Compound	Space group	System	Theory	Remark	Result
copper(II) titanate	P21/m, monoclinic	-	ML-r²SCAN+U	-	shear modulus 50 GPa
cobalt palladium oxide CoPd2O6	Cmc21, orthorhombic	-	ML-r²SCAN+U	without LO-TO splitting	top optical phonon 650 cm-1
palladium dichloride	C2/c, monoclinic	-	ML-r²SCAN+rVV10	without LO-TO splitting	top optical phonon 342 cm-1
IrSbSe (1 0 0) surface	P213, cubic	from the bulk band edges	ML-hybrid DFT (HSE06)	-	ionization energy 5.74 eV
cerium phosphide CeP3	Pm-3m, cubic	(1 1 1) surface plane	an ML model of the study of adsorption in HSE06+D4 (starting from r²SCAN+rVV10's structures)	-	adsorption energy of CO by HSE06+D4 -0.71 eV
In(101) (I4/mmm)/TeO3(0001) (R-3c) interface	-	-	ML-r²SCAN+rVV10 with HSE06 band edges	this method failed a lab check	electron barrier -0.27 eV
P63/mmc BN(0001) on P63/mmc Hf(0001)	-	-	ML-r²SCAN+rVV10	this method failed a lab check	work of separation 1.08 J/m²
NaGe3SbTe5	P-3m1, trigonal	-	ML-DFT (r2SCAN)	-	estimated band gap 0.73 eV